Estimates, from a fitted model

For each compound: ML-estimated enthalpy of formation from the elements [eV/at.]; ML-estimated volume per atom [Å³ per atom]; ML-estimated thermal conductivity κ [W/m·K]; ML-estimated shear modulus [gigapascals]
Pd17Nb2: -0.24 14.8 34.5 66
Nb0.73Mo0.27: -0.07 17.3 64 51
rubidium calcium trichloride: -2.62 30 1.56 12.5
O3Os: -0.96 12.6 70 109
Au3Gd: -0.62 19.7 30.7 30.7
Ta2NiS6: -0.94 18.9 8.4 29.8
Ag17La2: -0.13 19.2 39.9 24.0
trisodium orthovanadate: -2.31 13.6 2.62 24.0